Machine-learning estimates, not calculations

Calculations on Pt atom at an interstitial site carrying total charge +4 in bixbyite In2O3 with surrogate r2SCAN yield an energy barrier for diffusion (excluding formation) of 1.85 eV. Calculations on the nearest-neighbour pair of a single C atom replacing Zn and a single Zn vacancy in zinc-blende ZnS with ML-estimated HSE06 yield a charge-conserving binding energy for C_Zn(+2) + v_Zn(0) → C_Zn–v_Zn(+2) of 0.94 eV. With estimated HSE06, we obtain for Cd on the Si site paired with substitutional Sn on the Si sublattice in α-quartz SiO2 (remark: shallow levels aren't counted) a ε(0/-1) measured down from the conduction band edge of 5.75 eV. Calculations on the complex formed by vanadium at an interstitial site and a substitutional phosphorus atom in cubic diamond (carbon) with estimated HSE06 yield a pair binding energy (P_C^{•} + vanadium_i^{••} -> (P_C–vanadium_i)^{•••}, positive = bound) of -1.71 eV. Calculations on the first-neighbour pair formed by a single Zr vacancy and La substituting for Zr in monoclinic ZrO2 with surrogate HSE06 yield a binding energy in the neutral charge state of 1.32 eV. Calculations on a vanadium interstitial defect paired with an In atom occupying a Si lattice site in beta-silicon nitride (P6₃/m, no. 176) with ML-HSE (remark: shallow levels aren't counted) yield a transition level above valence band (+1/0) of 2.92 eV. Calculations on the complex formed by Si-site Bi and Si-site vanadium in 4H-silicon carbide with estimated hybrid DFT (HSE06) yield a binding energy for Bi<sub>Si</sub><sup>1+</sup> + vanadium<sub>Si</sub><sup>1+</sup> → (Bi<sub>Si</sub>–vanadium<sub>Si</sub>)<sup>2+</sup> (energy cost of separating the pair) of -0.23 eV. With surrogate HSE06, we obtain for a complex of a single W interstitial and the C_i defect at nearest-neighbour separation in bulk 2H-WSe2 (remark: shallow levels aren't counted) a transition level below conduction band (+1/0) of 0.54 eV. With surrogate HSE06, we obtain for substitutional barium on the hafnium sublattice paired with oxygen on the hafnium site in polar orthorhombic HfO2 a complex binding energy, Ba_Hf(-2) + O_Hf(0) → Ba_Hf–O_Hf(-2) of 1.53 eV. Calculations on Ti on Ga's site next to interstitial C in β-Ga2O3 (C2/m) with ML-estimated HSE06 (remark: shallow levels aren't counted) yield a +3/+2 charge-state transition energy above the VBM of 2.01 eV. Calculations on interstitial C next to interstitial vanadium (V, which isn't a vacancy) in diamond cubic Si (Fd-3m) with ML-predicted HSE06 (remark: shallow levels aren't counted) yield a transition level ε(-/0) measured from the VBM of 1.06 eV. With surrogate HSE06, we obtain for interstitial gold diffusion in ZnSe (F-43m) (zinc-blende, charge +1) a diffusion barrier of 0.46 eV. Calculations on K at a Sn site beside a Be atom occupying a Sn site in rutile SnO2 with ML-predicted HSE06 yield a fixed-charge binding energy for Be_Sn(+1) + K_Sn(+1) → Be_Sn–K_Sn(+2) of 2.18 eV. With ML-predicted r2SCAN, we obtain for Te on P moving with a neighbouring V_P [+2] in GaP (F-43m) (zinc-blende) a long-range migration barrier of 2.98 eV. With estimated HSE06, we obtain for La on Zr's site next to interstitial O in HfZrO4 (Pc) (an ordered alloy) (remark: shallow levels aren't counted) a depth of the -1/-3 level below the CBM of 3.21 eV. Calculations on an extra Fe atom between lattice sites immediately neighbouring Br at a site normally held by O in rock-salt MgO with estimated HSE06 yield a stabilization energy of the pair in Br_O(+1) + Fe_i(+2) → Br_O–Fe_i(+3) of -0.71 eV. With ML-HSE06, we obtain for Sn on Al's site next to interstitial O in corundum (Al2O3) a pair binding energy (Sn_Al(+1) + O_i(-2) → Sn_Al–O_i(-1)) of 1.35 eV. Calculations on the first-neighbour pair formed by one C atom in an interstitial position and a single Zn atom replacing Y in bixbyite Y2O3 with ML-estimated HSE06 yield a binding energy, neutral complex from neutral partners of 3.42 eV. Calculations on the nearest-neighbour configuration of a single Al vacancy and one Ta atom in place of a host Al atom in zinc-blende AlAs (F-43m) with surrogate HSE06 yield an association energy for Ta_Al(+1) + v_Al(-2) → Ta_Al–v_Al(-1) of 1.71 eV. With estimated HSE06, we obtain for a nearest-neighbor pair of gallium in place of one boron atom and beryllium at a boron site in bulk hexagonal BN (remark: shallow levels aren't counted) a 0/-1 level below the conduction band minimum of 4.35 eV. With ML-estimated HSE06, we obtain for substitutional Y on the Ga sublattice paired with an extra, interstitial F atom in wurtzite GaN (P63mc) a binding energy (positive if they attract) (Y_Ga(0) + F_i(0) → Y_Ga–F_i(0)) of 0.71 eV. Calculations on a Ti_La substitution beside Ca replacing a La atom in rhombohedral LaAlO3 (R-3c) with surrogate HSE06 yield a neutral-state association energy of 3.16 eV. Calculations on C on O's site next to Fe on La's site in hexagonal La2O3 with ML-predicted HSE06 (remark: shallow levels aren't counted) yield a +6/+5 level below the conduction band minimum of 3.87 eV. Calculations on migration of interstitial fluorine in GaAs (F-43m) (zinc-blende, charge +1) with ML-predicted r2SCAN yield a migration barrier of 1.29 eV.